Estimates for ideal, clean interfaces

At the surrogate r2SCAN+rVV10 level, thulium(10-11) covered by ytterbium disilicide (10-11) shows an interfacial work of separation of 2.47 J/m2.